ML estimates for possibly hypothetical materials (not calculations).

According to ML-r2SCAN+rVV10, the (103) K2SiTe5 surface [I4/mcm, tetragonal] has a VBM depth below vacuum of 3.96 eV.